However they are worded, all statements below give machine-learned estimates of the named method's results, not calculations or measurements. Some random noise has been added.

For the bulk-to-interface transfer energy (dopant energy at the best interface site minus that in the semiconductor) of an interstitial F atom at the junction of TiCu2Al (relaxed from COD 1541231) and Si(111) (remark: an idealized interface), ML-predicted r2SCAN yields -1.3 eV.
We report the ML-predicted HSE06 pair dissociation energy (energy needed to split the neutral pair into isolated neutral defects) for a complex of H on the Te sublattice and substitutional Hf on the Zn site at nearest-neighbour separation in zinc-blende ZnTe as about 1.5 eV.
For an overlayer of Rh(001) on O-ended delafossite-type PdCoO2(0001) with Ti at a dose of 1.1e15 cm^-2 at the buried interface (remark: not checked against measurements), we find the ML-predicted r2SCAN relaxed work of separation to be 5.5 J/m².
This section concerns a defect pair in SiGe, ordered as zinc blende (the real alloy is random) with the vanadium-on-Si substitution next to Nb at an interstitial site (remark: all defects neutral), whose defect-defect binding energy in ML-predicted HSE06 is 1.9 eV.
For reference, the ML-predicted r2SCAN interface segregation energy (referenced to the dopant inside the semiconductor, negative if the best interface site attracts it) for the Ag_i defect sitting between the Y3Si5 film and the SiGe(001) surface (remark: an idealized interface) is about -2.10 eV.
At the ML-predicted HSE06 level, the complex binding energy (sum of the two neutral formation energies minus that of the neutral pair) for an interstitial Sc atom directly beside interstitial Hf in silicon is 1.7 eV.
Applied to tugarinovite-type MoO2(-101) covered first with 3.7 atoms/nm² of C and then with Sn(100) (remark: this method has passed no lab check, and failed one on pairs that react), ML-predicted r2SCAN+rVV10 gives the relaxed work of separation (cost per unit area of detaching the film, with the impurity on the more favourable face) as about 0.6 J/m².
The ML-predicted r2SCAN work of adhesion (energy per area to part the interface into relaxed surfaces, leaving the impurity where the energy is lower) for an interface holding B at a coverage of 0.89 ML between In(101) and rock salt-type VC(001) (remark: not checked against measurements) is about 0.9 J/m2.
As for interstitial C at the interface of Si(111) with an overlayer of HfNi2Si2 (relaxed from COD 1539240) (remark: an idealized interface), the energy of segregation (dopant at the optimal interface site minus dopant in the semiconductor) with ML-predicted r2SCAN comes out at about -2.2 eV.
For reference, the ML-predicted r2SCAN interface segregation energy (referenced to the dopant inside the semiconductor, negative if the best interface site attracts it) for Ga on the Si sublattice where Mo3Si (A15) meets Si(110) (remark: an idealized interface) is -0.88 eV.
Checked the ML-predicted HSE06 neutral-state binding energy for the nearest-neighbour configuration of Pd occupying one Ge site and Na at a site normally held by Ge in Ge and got 1.4 eV.
Next is the Sc(0001)-on-B-ended aluminium diboride-type HfB2(0001) interface carrying an amount of O equivalent to 1/4 ML (remark: not checked against measurements), where ML-predicted r2SCAN puts the separation energy per unit area (after relaxation, impurity kept on the side that minimizes the energy) at 6.7 J/m2.
